Surrogate-model predictions

* Pmmn Cu3Al(100) on P-3m1 Er2O2Se(0001): ML-estimated r2SCAN+rVV10 (remark: this method failed a lab check: work of separation) work of separation W_sep 1.1 J/m2
* Fm3̄m ScAs(100)/Fm3̄m BaO(100) interface: ML-estimated r2SCAN+rVV10 (remark: this method failed a lab check: work of separation) work of separation W_sep 1.3 J/m2
* Pm-3m ZrRh3(111) on R-3m Pt2Te3(0001): ML-estimated r2SCAN+rVV10 work of separation W_sep 2 J/m2
* ruthenium diboride-type OsB₂(210)/Pt(001) interface: ML-estimated r2SCAN+rVV10 (remark: this method has passed no lab check, and failed one on pairs that react) work of separation W_sep 4.1 J/m2
* P4/mmm CuAu(001)/Fm3̄m ScSe(100) interface: ML-estimated r2SCAN+rVV10 work of separation W_sep 1.6 J/m2
* CoO-terminated delafossite-type PtCoO₂(011̄1)/Nb(110) interface: ML-estimated r2SCAN+rVV10 (remark: this method has passed no lab check, and failed one on pairs that react) work of separation W_sep 4 J/m2
* P42/nmc ZrO2(100) on I-42m NiSi3P4(100): ML-estimated r2SCAN+rVV10 work of separation W_sep 0.7 J/m2
* Fm3̄m Ac(111)/R3̄m Ti₈C₅(0001) interface: ML-estimated r2SCAN+rVV10 work of separation W_sep 3 J/m2
* P4/nmm TaMoN(001)/P6₃/mmc Zr(101̄1) interface: ML-estimated r2SCAN+rVV10 work of separation W_sep 3.4 J/m2
* Im3̄m Na(110)/Pnma GdAlO₃(100) interface: ML-estimated r2SCAN+rVV10 (remark: this method failed a lab check: work of separation) work of separation W_sep 0.5 J/m2
* Mg(0001) on O-ended PtCoO2(0001) (delafossite structure): ML-estimated r2SCAN+rVV10 (remark: this method has passed no lab check, and failed one on pairs that react) work of separation W_sep 4.5 J/m2
* Fm3̄m Ac(111)/Cmc2₁ Rb₂S₃(100) interface: ML-estimated r2SCAN+rVV10 (remark: this method failed a lab check: work of separation) work of separation W_sep 2.5 J/m2
* P4/mmm SrNb4O6(001) on P63mc CdS(10-10): ML-estimated r2SCAN+rVV10 (remark: this method failed a lab check: work of separation) work of separation W_sep 1 J/m2
* Pm-3m RbGeI3(100) on Fddd RuGa2(111): ML-estimated r2SCAN+rVV10 work of separation W_sep 0.7 J/m2
* P4/mmm TiAl(110)/I4₁/amd YSi₂(001) interface: ML-estimated r2SCAN+rVV10 work of separation W_sep 3.6 J/m2
* Pm-3m MgPd(110) on P-31c Ti3O(0001): ML-estimated r2SCAN+rVV10 work of separation W_sep 3.3 J/m2
* Pmmn Ag₃Sn(100)/P6/mmm TaB₂(0001) interface: ML-estimated r2SCAN+rVV10 work of separation W_sep 3.4 J/m2
* Fm-3m SrCl2(111) on F-43m CuI(110): ML-estimated r2SCAN+rVV10 work of separation W_sep 0.2 J/m2
* P6̄m2 MoP(101̄0)/Immm Rb₂PtS₂(001) interface: ML-estimated r2SCAN+rVV10 (remark: this method failed a lab check: work of separation) work of separation W_sep 0.6 J/m2
* Pnma Co₂Si(100)/P4₂/mnm SnO₂(100) interface: ML-estimated r2SCAN+rVV10 (remark: this method failed a lab check: work of separation) work of separation W_sep 2 J/m2
* I4/mcm Ni₂B(110)/Cmc2₁ Cs₂S₃(110) interface: ML-estimated r2SCAN+rVV10 (remark: this method failed a lab check: work of separation) work of separation W_sep 1 J/m2
* I4/mcm Mo₅Ge₃(101)/P6₃/mmc Re(0001) interface: ML-estimated r2SCAN+rVV10 work of separation W_sep 4.7 J/m2
* P6/mmm LaGa2(10-11) on Cmcm BaPdS2(110): ML-estimated r2SCAN+rVV10 (remark: this method failed a lab check: work of separation) work of separation W_sep 1 J/m2
* Pmmn Cu3Al(100) on P63/mmc Ti2AlN(0001): ML-estimated r2SCAN+rVV10 work of separation W_sep 4.3 J/m2